Estimates for ideal, clean interfaces

When a film of Au(100) (Fm-3m) on ZnCr2O4(100) (Fd-3m) is calculated with ML-r2SCAN+rVV10 (remark: this method failed a lab check: work of separation), the ideal work of separation (W_sep) is 1.34 J/m2.
When a film of Co2MnSi(110) (Fm-3m) on BaO(100) (Fm-3m) is calculated with ML-r2SCAN+rVV10 (remark: this method failed a lab check: work of separation), the ideal work of separation (W_sep) is 0.8 J/m2.
When C2/m Sr2Ru3O10(10-1) on Pnnm CrB4(101) is calculated with ML-r2SCAN+rVV10, the ideal work of separation (W_sep) is 3.39 J/m2.
We ran ML-r2SCAN+rVV10 on a film of Pd4Se(100) (P-42_1c) on YScO3(001) (Pnma) (remark: this method failed a lab check: work of separation) and found that its ideal work of separation (W_sep) is 1.6 J/m2.
When a film of PtGe(001) (Pnma) on Sr2Ru3O10(10-1) (C2/m) is calculated with ML-r2SCAN+rVV10, the ideal work of separation (W_sep) is 2.07 J/m2.
When a film of HfB2(11-20) (P6/mmm) on Ca(100) (Fm-3m) is calculated with ML-r2SCAN+rVV10, the ideal work of separation (W_sep) is 2.35 J/m2.
We ran ML-r2SCAN+rVV10 on the Ni(111)–SiO2(001) (α-cristobalite structure) interface (remark: this method failed a lab check: a work of adhesion's change between two substrates) and found that its separation work is 1.92 J/m2.
We ran ML-r2SCAN+rVV10 on a film of MoP(0001) (P-6m2) on NdSe2(10-2) (P2_1/c) (remark: this method failed a lab check: work of separation) and found that its ideal work of separation (W_sep) is 2.7 J/m2.
When Pm-3m LaCd(100) on I41/amd Sn(110) is calculated with ML-r2SCAN+rVV10, the ideal work of separation (W_sep) is 2.22 J/m2.
When a film of Cu3NbSe4(100) (P-43m) on NaBr(100) (Fm-3m) is calculated with ML-r2SCAN+rVV10, the ideal work of separation (W_sep) is 0.51 J/m2.
When the Ga(010)–B-terminated MoB2(0001) (rhombohedral MoB2 structure) interface is calculated with ML-r2SCAN+rVV10 (remark: this method has passed no lab check, and failed one on pairs that react), the separation work is 2.27 J/m2.
When a film of V(100) (Im-3m) on CoB(001) (Pnma) is calculated with ML-r2SCAN+rVV10, the ideal work of separation (W_sep) is 5.38 J/m2.
We ran ML-r2SCAN+rVV10 on a film of Tb(0001) (P6_3/mmc) on Os(0001) (P6_3/mmc) and found that its ideal work of separation (W_sep) is 4.18 J/m2.
We ran ML-r2SCAN+rVV10 on a film of CoB(110) (Pnma) on LaScO3(001) (Pnma) (remark: this method failed a lab check: work of separation) and found that its ideal work of separation (W_sep) is 2.4 J/m2.
We ran ML-r2SCAN+rVV10 on a film of Ta2Si(112) (I4/mcm) on MoO2(101) (P4_2/mnm) and found that its ideal work of separation (W_sep) is 3.72 J/m2.
When P63/mmc NbSe2(0001) on Immm CsS(011) is calculated with ML-r2SCAN+rVV10 (remark: this method failed a lab check: work of separation), the ideal work of separation (W_sep) is 0.36 J/m2.
When a film of V2AlC(0001) (P6_3/mmc) on Zr5Si3(0001) (P6_3/mcm) is calculated with ML-r2SCAN+rVV10, the ideal work of separation (W_sep) is 4.3 J/m2.
When a film of Pd3Te2(110) (Cmcm) on Zr2Ni(101) (I4/mcm) is calculated with ML-r2SCAN+rVV10, the ideal work of separation (W_sep) is 3.86 J/m2.
When a film of SrGa4(101) (I4/mmm) on Sn(101) (I4_1/amd) is calculated with ML-r2SCAN+rVV10, the ideal work of separation (W_sep) is 1.19 J/m2.
We ran ML-r2SCAN+rVV10 on a film of BaTiO3(100) (Amm2) on Pb2ZrTiO6(110) (I4mm) [perovskite (100)] and found that its ideal work of separation (W_sep) is 2.53 J/m2.
We ran ML-r2SCAN+rVV10 on a film of DyNiSb(100) (F-43m) on AgGaSe2(101) (I-42d) and found that its ideal work of separation (W_sep) is 1.67 J/m2.
When a film of Au(100) (Fm-3m) on Rh(100) (Fm-3m) is calculated with ML-r2SCAN+rVV10, the ideal work of separation (W_sep) is 3.53 J/m2.
We ran ML-r2SCAN+rVV10 on P21/m Pt6Si5(001) on I41/a SrAu2O4(100) (remark: this method failed a lab check: work of separation) and found that its ideal work of separation (W_sep) is 3.99 J/m2.
When a film of BaAgSb(0001) (P6_3/mmc) on BN(0001) (P6_3/mmc) is calculated with ML-r2SCAN+rVV10, the ideal work of separation (W_sep) is 0.27 J/m2.
We ran ML-r2SCAN+rVV10 on Fm-3m Pd(111) on P63/mmc PtSn(10-10) and found that its ideal work of separation (W_sep) is 2.82 J/m2.
When P63/mmc Tl(0001) on Fm-3m NbN(100) is calculated with ML-r2SCAN+rVV10, the ideal work of separation (W_sep) is 1.09 J/m2.
When a film of Sr(0001) (P6_3/mmc) on NdCd(110) (Pm-3m) is calculated with ML-r2SCAN+rVV10, the ideal work of separation (W_sep) is 1.19 J/m2.
We ran ML-r2SCAN+rVV10 on the Co(0001)–Ta-terminated Ta2N(10−11) (ε-Fe2N structure) interface (remark: this method has passed no lab check, and failed one on pairs that react) and found that its separation work is 4.65 J/m2.
When a film of RuAl(100) (Pm-3m) on WB(001) (I4_1/amd) is calculated with ML-r2SCAN+rVV10, the ideal work of separation (W_sep) is 5.94 J/m2.
When Fd-3m Ti2C(100) on I-42d AgAlSe2(101) is calculated with ML-r2SCAN+rVV10 (remark: this method failed a lab check: work of separation), the ideal work of separation (W_sep) is 2.02 J/m2.
We ran ML-r2SCAN+rVV10 on a film of YB2(10-10) (P6/mmm) on HoTl(110) (Pm-3m) and found that its ideal work of separation (W_sep) is 3.28 J/m2.
When a film of Nb4N5(100) (I4/m) on Tl(10-11) (P6_3/mmc) is calculated with ML-r2SCAN+rVV10, the ideal work of separation (W_sep) is 1.12 J/m2.